Estimates for ideal, clean interfaces

According to ML-r2SCAN+rVV10, C2/m MgV2O6(10-1) on I41/a SrAu2O4(110) has an ideal work of separation of 1 J/m².

At the ML-r2SCAN+rVV10 level, RuAl2(111) (Fddd) with a technetium(10-10) (P6_3/mmc) overlayer (remark: this method failed a lab check: work of separation) shows an ideal work of separation of 4 J/m².

At the ML-r2SCAN+rVV10 level, P-6m2 NbN(10-10) on Pnma Ru2Si(010) shows an ideal work of separation of 3 J/m².

According to ML-r2SCAN+rVV10, sodium(110) on osmium dioxide (110) (remark: this method has passed no lab check, and failed one on pairs that react) has an ideal work of separation of 1.6 J/m².

At the ML-r2SCAN+rVV10 level, titanium carbide (100) (Fm-3m) with an osmium(10-11) (P6_3/mmc) overlayer shows an ideal work of separation of 4.1 J/m².

According to ML-r2SCAN+rVV10, YPt2(111) (Fd-3m) with a platinum diselenide (0001) (P-3m1) overlayer has an ideal work of separation of 2 J/m².

At the ML-r2SCAN+rVV10 level, cobalt monosilicide (110) (P2_13) with a silver(110) (Fm-3m) overlayer shows an ideal work of separation of 2.1 J/m².

At the ML-r2SCAN+rVV10 level, Pnma Ni2Si(100) on P4/mbm RbAlF4(001) (remark: this method failed a lab check: work of separation) shows an ideal work of separation of 0.3 J/m².

At the ML-r2SCAN+rVV10 level, P63/mmc WS2(0001) on P3121 B2O3(01-11) shows an ideal work of separation of 0.2 J/m².

At the ML-r2SCAN+rVV10 level, Si2CN4(100) (Aea2) with a zinc diphosphide (001) (P4_32_12) overlayer shows an ideal work of separation of 0.9 J/m².

At the ML-r2SCAN+rVV10 level, P63/mmc Cr2AlC(0001) on R-3m Pt2Te3(0001) shows an ideal work of separation of 2.3 J/m².

According to ML-r2SCAN+rVV10, YNi2(100) (Fd-3m) with a gold(111) (Fm-3m) overlayer has an ideal work of separation of 3.1 J/m².